Estimates, from a fitted model

For each compound: ML-estimated fundamental band gap [eV]; ML-estimated melting temperature [K]; ML-estimated volume modulus [gigapascals]; ML-estimated characteristic Debye temperature [kelvin]
TiO$_{1.86}$S$_{0.14}$: 2.2 1780 180 623
Sm(AgS)₃: 1.8 1275 61 205
CsSmCd$_{0.95}$Hg$_{0.05}$Se$_{3}$: 2.4 1385 24.6 162
Cs3P: 1.1 752 13.6 108
BaGa$_{2}$Si$_{0.1}$Ge$_{0.9}$S$_{6}$: 3.4 1261 42.9 276
Ca0.1Sr1.9NiO6W (space group I4/m): 3.2 2197 151 418
ZnPS: 1.7 1288 53 333
Ca$_{3}$Ba$_{3}$Ge$_{3}$B$_{2}$N$_{10}$: 3.0 1627 100 391
Si$_{0.001}$S$_{0.999}$: 2.8 359 9.2 183
Cs2ZnGe2.6Sn0.4Te8: 1.0 836 15.9 135
CdBaAl$_{4}$O$_{8}$: 5.1 2002 100 448
LiCl$_{0.5}$Br$_{0.5}$: 7.8 804 30.1 311
YMn₀.₄Mg₀.₆O₃: 2.4 2115 166 564
monoclinic CuGa$_{2}$Br$_{8}$ (space group #12): 2.7 468 10.6 125
Ca$_{3}$SbP: 1.3 1738 44.8 326
Ru3ReO8: 0.52 1672 266 498
SrPdNb$_{0.24}$I$_{3.76}$O$_{12}$: 1.9 835 34.7 231
NdCuS (space group Pnma): 1.1 1626 79 298
Cu$_{2}$CdSnS$_{1.1}$Te$_{2.9}$: 0.9 967 52 204
CaY$_{0.25}$B$_{1.75}$O$_{4}$: 6.8 1566 95 560
SrSm1.98Y0.02S4: 2.7 1924 66 280
Ag$_{0.65}$Bi$_{0.4275}$Dy$_{0.0225}$I$_{2}$: 1.7 667 15.0 106
LuB4.8S1.2: 1.7 2395 154 626
Ag$_{3}$VS$_{4}$: 1.3 1043 30.9 178